These calculated values have been blurred a little, so none is exact

Formula  System  Functional  Transition level above valence band (+2/+1) [eV]
monoclinic hafnium oxide  La-Zr pair (La_Hf–Zr_Hf)  approximate HSE06  -0.09